Properties predicted by machine learning for possibly hypothetical materials

Sr(111) on CdF2(110) (fluorite structure) | ML-r2SCAN+rVV10 with HSE06 band edges | Ec − EF at the interface: -0.18 eV
InPt2SbTiZn (No. 100) | ML-r²SCAN | bulk modulus K: 128 GPa
rhombohedral SrSn2As2(0001)/cubic CsAu(110) contact | ML-r2SCAN+rVV10 with HSE06 band edges (remark: this method failed a lab check) | Ec − EF at the interface: 0.15 eV
Al0.5Ga0.5As0.5P0.5/Al0.75Ga0.25As0.9375Sb0.0625 heterostructure (substrate: GaAs(001)) | ML-HSE06+SOC (remark: this method failed a lab check) | ΔEv (Al0.5Ga0.5As0.5P0.5 relative to Al0.75Ga0.25As0.9375Sb0.0625): -0.17 eV
C2N2S2Sr (No. 15), neutral C vacancy defect, carbon-rich environment | ML-r²SCAN | formation energy: 1.73 eV
amorphous Si71Ta20Al9 oxynitride with 28% N | ML-HSE06 (remark: a learned potential made the glass) | predicted electronic gap counting tail states: 3.52 eV
amorphous As33Ga13Si8S46 | an ML model of a learned potential | density (d): 3.21 g cm⁻³
(201) GeS3Si surface (No. 12) | ML-r2SCAN+D4 | IP: 5.83 eV